Q: What does ML-r²SCAN+rVV10 give for a-As–Sb–Se (23 at.% As, 41 at.% Sb and 36 at.% Se) (remark: a learned potential made the glass)?
A: The Young's modulus is 24 GPa.

Q: What does ML-r²SCAN+rVV10 give for amorphous As39Ge19Se42 (remark: a learned potential made the glass)?
A: The Young's modulus is 21 GPa.

Task: estimate the ML-r²SCAN+rVV10 result for a-AlSiOx (Al:Si = 78:22) (remark: a learned potential made the glass).
Answer: Young's modulus 134 GPa

Task: estimate the ML-r²SCAN+rVV10 result for amorphous Si84Ga12La4 oxide (remark: a learned potential made the glass).
Answer: Young's modulus 64 GPa

Q: What does ML-r²SCAN+rVV10 give for a-Cu–Ge–Se (16 at.% Cu, 16 at.% Ge and 68 at.% Se) (remark: a learned potential made the glass)?
A: The Young's modulus is 19 GPa.

Q: What does ML-DFT-r2SCAN give for amorphous Co–Mn–P–C alloy (69 at.% Co, 13 at.% Mn, 8 at.% P and 10 at.% C) (remark: a learned potential made the glass; the modulus is about 15% above a fully relaxed glass's)?
A: The Young's modulus is 158 GPa.

Task: estimate the ML-r²SCAN+rVV10 result for amorphous Hf90Si6Al4 oxynitride with 9% N (remark: a learned potential made the glass).
Answer: Young's modulus 151 GPa

Task: estimate the ML-r²SCAN+rVV10 result for a-TePbOx (Te:Pb = 51:49) (remark: a learned potential made the glass).
Answer: Young's modulus 30 GPa

Q: What does ML-r²SCAN+rVV10 give for amorphous Hf61Y29Al10 oxynitride with 25% N (remark: a learned potential made the glass)?
A: The Young's modulus is 140 GPa.

Task: estimate the ML-r²SCAN+rVV10 result for a-Ge–Sb–Te (24 at.% Ge, 9 at.% Sb and 67 at.% Te) (remark: a learned potential made the glass).
Answer: Young's modulus 21 GPa

Q: What does ML-r²SCAN+rVV10 give for a-Ge–As–Te–Se (18 at.% Ge, 15 at.% As, 21 at.% Te and 46 at.% Se) (remark: a learned potential made the glass)?
A: The Young's modulus is 16 GPa.

Q: What does ML-r²SCAN+rVV10 give for a-Ge–Sb–Se (8 at.% Ge, 20 at.% Sb and 72 at.% Se) (remark: a learned potential made the glass)?
A: The Young's modulus is 17 GPa.

Task: estimate the ML-r²SCAN+rVV10 result for amorphous Hf42Al42Si16 oxide (remark: a learned potential made the glass).
Answer: Young's modulus 136 GPa

Task: estimate the ML-r²SCAN+rVV10 result for a-Ge–Te–Se (24 at.% Ge, 61 at.% Te and 15 at.% Se) (remark: a learned potential made the glass).
Answer: Young's modulus 19 GPa

Task: estimate the ML-r²SCAN+rVV10 result for a-Si-La-Ca-O-N (cation ratio Si:La:Ca = 63:20:17, N/(N+O) = 0.73) (remark: a learned potential made the glass).
Answer: Young's modulus 131 GPa

Task: estimate the ML-r²SCAN+rVV10 result for a-SiLaTiOx (Si:La:Ti = 59:33:8) (remark: a learned potential made the glass).
Answer: Young's modulus 73 GPa

Task: estimate the ML-DFT-r2SCAN result for amorphous Fe–Si–B alloy (63 at.% Fe, 21 at.% Si and 16 at.% B) (remark: a learned potential made the glass; the modulus is about 15% above a fully relaxed glass's).
Answer: Young's modulus 179 GPa

Task: estimate the ML-r²SCAN+rVV10 result for a-ZnSiZrOx (Zn:Si:Zr = 60:26:14) (remark: a learned potential made the glass).
Answer: Young's modulus 91 GPa

Q: What does ML-DFT-r2SCAN give for amorphous Fe–Ta–B alloy (91 at.% Fe, 2 at.% Ta and 7 at.% B) (remark: a learned potential made the glass; the modulus is about 15% above a fully relaxed glass's)?
A: The Young's modulus is 151 GPa.

Q: What does ML-r²SCAN+rVV10 give for a-Sn–Ge–As–Se (14 at.% Sn, 12 at.% Ge, 20 at.% As and 54 at.% Se) (remark: a learned potential made the glass)?
A: The Young's modulus is 20 GPa.

Task: estimate the ML-DFT-r2SCAN result for amorphous Zr56Nb27Ta11Ni6 (remark: a learned potential made the glass; the modulus is about 15% above a fully relaxed glass's).
Answer: Young's modulus 74 GPa

Task: estimate the ML-r²SCAN+rVV10 result for amorphous Sb51Te21Se28 (remark: a learned potential made the glass).
Answer: Young's modulus 23 GPa

Q: What does ML-r²SCAN+rVV10 give for amorphous Mn79W21 oxide (remark: a learned potential made the glass)?
A: The Young's modulus is 48 GPa.

Task: estimate the ML-r²SCAN+rVV10 result for a-NbLaHfOx (Nb:La:Hf = 47:39:14) (remark: a learned potential made the glass).
Answer: Young's modulus 84 GPa

Task: estimate the ML-r²SCAN+rVV10 result for a-TiAlPOx (Ti:Al:P = 58:26:16) (remark: a learned potential made the glass).
Answer: Young's modulus 106 GPa

Q: What does ML-r²SCAN+rVV10 give for amorphous Hf58Ba42 oxide (remark: a learned potential made the glass)?
A: The Young's modulus is 74 GPa.

Q: What does ML-r²SCAN+rVV10 give for a-Si–N–O–H (24 at.% Si, 27 at.% N, 21 at.% O and 28 at.% H, 2.432 g/cm3) (remark: a learned potential made the glass)?
A: The Young's modulus is 111 GPa.

Q: What does ML-r²SCAN+rVV10 give for a-Si-Zr-O-N (cation ratio Si:Zr = 88:12, N/(N+O) = 0.94) (remark: a learned potential made the glass)?
A: The Young's modulus is 227 GPa.

Q: What does ML-r²SCAN+rVV10 give for a-As–Sb–Te (47 at.% As, 22 at.% Sb and 31 at.% Te) (remark: a learned potential made the glass)?
A: The Young's modulus is 25 GPa.

Q: What does ML-r²SCAN+rVV10 give for a-SnInAlOx (Sn:In:Al = 44:32:24) (remark: a learned potential made the glass)?
A: The Young's modulus is 127 GPa.

Q: What does ML-r²SCAN+rVV10 give for amorphous Bi54Ta46 oxide (remark: a learned potential made the glass)?
A: The Young's modulus is 65 GPa.

Task: estimate the ML-r²SCAN+rVV10 result for a-Bi-O-N (N/(N+O) = 0.18) (remark: a learned potential made the glass).
Answer: Young's modulus 42 GPa